Machine-learning estimates, not calculations

{"formula": "polar orthorhombic hafnium dioxide", "sg": "Pca21, no. 29", "case": "substitutional W on the Hf site complexed with substitutional I on the O site (WHf–IO)", "xc": "surrogate HSE06", "association energy (energy released on pairing) for I_O^- + W_Hf^2- ⇌ (I_O–W_Hf)^3- [eV]": 2.09}